Neural-network predictions for materials that may not exist

formula; symmetry; functional; remark; highest Γ-point phonon frequency [cm-1]
SrAl2Se4; P4/nbm; ML-r²SCAN+rVV10; without LO-TO splitting; 443
ZrTi2Ge3O12; P2_1/c; ML-r²SCAN0; without LO-TO splitting; 935
CsBiO2; C2/c; ML-DFT-r2SCAN; without LO-TO splitting; 575
MgZr2ZnF12; R-3; ML-DFT-r2SCAN; without LO-TO splitting; 641
Ba2SnSe2O2; P2_1/m; ML-r²SCAN+rVV10; without LO-TO splitting; 596
PbS3; P2_1/c; ML-r²SCANh; without LO-TO splitting; 617
Zn2AlPN4; I-4; ML-DFT-r2SCAN; without LO-TO splitting; 910
MnAg10Bi2Au5; Pmmm; ML-DFT-r2SCAN; without LO-TO splitting; 168
Sr6La2Zr7RhO24; P-1; ML-DFT-r2SCAN; without LO-TO splitting; 768
KAsO3; P2_1/c; ML-DFT-r2SCAN; without LO-TO splitting; 951
K2Ba2UO2S4; P-1; ML-DFT-r2SCAN; without LO-TO splitting; 687
AlSeF; P4/nmm; ML-DFT-r2SCAN; without LO-TO splitting; 596